Machine-learning estimates, not calculations

At the surrogate r2SCAN+rVV10 level, SiGe(110) on top of Ar(100) shows a work of separation of 0.1 J/m².

According to surrogate r2SCAN+rVV10, Sr(10-11) on top of V(100) has a work of separation of 1.4 J/m².

According to surrogate r2SCAN+rVV10, CuCl(110) on top of MgSe<sub>2</sub>(110) has a work of separation of 0.81 J/m².

At the surrogate r2SCAN+rVV10 level, ScSi(010) on top of cubic ZrO<sub>2</sub>(111) (remark: this method failed a lab check: work of separation) shows a work of separation of 1.16 J/m².

According to surrogate r2SCAN+rVV10, Ta(100) on top of B(01-12) (remark: this method failed a lab check: work of separation) has a work of separation of 4.39 J/m².

At the surrogate r2SCAN+rVV10 level, Pm-3m YbHg(110) on P-3m1 HfS2(0001) (remark: this method failed a lab check: work of separation) shows a work of separation of 1.33 J/m².

At the surrogate r2SCAN+rVV10 level, Zr<sub>3</sub>Al<sub>3</sub>C<sub>5</sub>(0001) on top of AlInAs<sub>2</sub>(112) [zincblende (110)] (remark: this method failed a lab check: work of separation) shows a work of separation of 1.7 J/m².

According to surrogate r2SCAN+rVV10, LiF(100) on top of ScPtSb(100) has a work of separation of 0.36 J/m².

At the surrogate r2SCAN+rVV10 level, Zr(0001) on top of Cs<sub>2</sub>ZrCl<sub>6</sub>(111) (remark: this method failed a lab check: work of separation) shows a work of separation of 0.6 J/m².

At the surrogate r2SCAN+rVV10 level, AlB<sub>2</sub>(0001) on top of SrP(10-10) (remark: this method failed a lab check: work of separation) shows a work of separation of 1.67 J/m².

According to surrogate r2SCAN+rVV10, MgAu(110) on top of Ir<sub>3</sub>Si(110) has a work of separation of 3.62 J/m².

According to surrogate r2SCAN+rVV10, an Al<sub>3</sub>Sc(111)/CaWO<sub>4</sub>(001) (scheelite type) stack (remark: this method failed a lab check: a work of adhesion's change between two substrates) has a work of separation of 0.74 J/m².

At the surrogate r2SCAN+rVV10 level, V(110) on VC(001) (rock salt structure) (remark: this method has passed no lab check, and failed one on pairs that react) shows a work of separation of 4.83 J/m².

At the surrogate r2SCAN+rVV10 level, tetragonal YSi<sub>2</sub>(001) on top of PtGe<sub>2</sub>(110) shows a work of separation of 1.72 J/m².

At the surrogate r2SCAN+rVV10 level, CuAl<sub>2</sub>(110) on top of Ti<sub>2</sub>O(10-10) shows a work of separation of 3.73 J/m².

According to surrogate r2SCAN+rVV10, I4/mmm NbPd3(001) on Cmc21 K2Se3(010) (remark: this method failed a lab check: work of separation) has a work of separation of 2.79 J/m².

At the surrogate r2SCAN+rVV10 level, Fm-3m TbAs(100) on I4/m Ti4O5(001) shows a work of separation of 1.46 J/m².

At the surrogate r2SCAN+rVV10 level, SrTe(100) on top of CsF(100) shows a work of separation of 0.45 J/m².

At the surrogate r2SCAN+rVV10 level, MoSe<sub>2</sub>(0001) on top of Ba<sub>3</sub>As<sub>2</sub>O<sub>8</sub>(0001) shows a work of separation of 0.3 J/m².

At the surrogate r2SCAN+rVV10 level, P-6m2 NbN(10-10) on F-43m ScNiSb(110) (remark: this method failed a lab check: work of separation) shows a work of separation of 1.91 J/m².

According to surrogate r2SCAN+rVV10, In(110) on top of Ca<sub>2</sub>Si(001) (remark: this method failed a lab check: work of separation) has a work of separation of 1.26 J/m².

According to surrogate r2SCAN+rVV10, Pnma Ir2Si(001) on Pm-3m TiRe(110) has a work of separation of 5.09 J/m².

According to surrogate r2SCAN+rVV10, Ca<sub>3</sub>SiO(110) on top of BaTiSi<sub>3</sub>O<sub>9</sub>(0001) has a work of separation of 1.65 J/m².

According to surrogate r2SCAN+rVV10, PrH<sub>2</sub>(110) on top of GaAs(110) (remark: this method failed a lab check: work of separation) has a work of separation of 1.69 J/m².

At the surrogate r2SCAN+rVV10 level, P42/mmc PtS(101) on Pnnm RuP2(001) shows a work of separation of 1.91 J/m².

At the surrogate r2SCAN+rVV10 level, Pnma ZrPtGe(001) on P6/mmm MgB2(10-10) shows a work of separation of 3.52 J/m².

According to surrogate r2SCAN+rVV10, ScNiSb(110) on top of CsGeI<sub>3</sub>(11-20) has a work of separation of 1.36 J/m².

According to surrogate r2SCAN+rVV10, CaSc<sub>2</sub>O<sub>4</sub>(001) on top of PtS(110) has a work of separation of 1.35 J/m².

At the surrogate r2SCAN+rVV10 level, TaB(010) on top of CoB(110) shows a work of separation of 5.53 J/m².

At the surrogate r2SCAN+rVV10 level, rhombohedral Ga<sub>2</sub>O<sub>3</sub>(10-11) on top of Cs<sub>2</sub>P<sub>3</sub>(001) shows a work of separation of 0.66 J/m².

According to surrogate r2SCAN+rVV10, P-3m1 SrZn2As2(10-11) on P63mc GaN(10-10) has a work of separation of 1.12 J/m².

According to surrogate r2SCAN+rVV10, TiIr<sub>3</sub>(111) on top of Hf(0001) has a work of separation of 5.7 J/m².